Values estimated by a neural network.

Crystal	Space group	Case	Method	Remark	Result
Zn4CdSe4S	Imm2	Pt_{Cd}	an ML model of the study of a defect (r²SCAN, against HSE06's band edges, with one trapped carrier's self-interaction removed)	further charges may be stable	defect formation enthalpy at mid-gap E_F under the growth conditions most favourable to the defect 1.7 eV
HfBa2Se4	Ama2	V_{Hf}, defect formation energy minimized over growth conditions	ML-r²SCAN+rVV10 with HSE06 band edges	further charges may be stable	formation energy for E_F in the middle of the band gap 1.9 eV
wurtz-stannite CdAg2GeS4	-	Al_{Ge}, defect formation energy minimized over growth conditions	ML-r²SCAN with HSE06 band edges	further charges may be stable	formation energy for E_F in the middle of the band gap 0.3 eV
ZnAlBaBS5	P-1	Ge_{B}	an ML model of the study of a defect (r²SCAN+rVV10, against HSE06's band edges)	further charges may be stable	defect formation enthalpy at mid-gap E_F under the growth conditions most favourable to the defect 1.1 eV
HfCeSrBaO6	P-1	Pb_{Sr}, defect formation energy minimized over growth conditions	ML-r²SCAN with HSE06 band edges	further charges may be stable	formation energy for E_F in the middle of the band gap 0.7 eV
In4Bi2S9	P-3c1	H_{i}	an ML model of the study of a defect (r²SCAN+rVV10, against HSE06's band edges)	further charges may be stable	defect formation enthalpy at mid-gap E_F under the growth conditions most favourable to the defect 0.9 eV
In5KSe8	P-42m	N_{Se}, defect formation energy minimized over growth conditions	ML-r²SCAN+rVV10 with HSE06 band edges	further charges may be stable	formation energy for E_F in the middle of the band gap 2.9 eV
Sr2Ge2Se5	P21/c	P_{Se}, defect formation energy minimized over growth conditions	ML-r²SCAN+rVV10 with HSE06 band edges	further charges may be stable	formation energy for E_F in the middle of the band gap 1.0 eV